Estimates for ideal, clean interfaces

crystal	functional	work of separation [J/m²]
Im-3m Li(100) on I4/mcm Fe2B(101)	ML-estimated r2SCAN+rVV10	2.42
Fm$\bar{3}$m KF (100) with a Pnma Sr$_2$Si (001) overlayer	ML-estimated r2SCAN+rVV10	0.36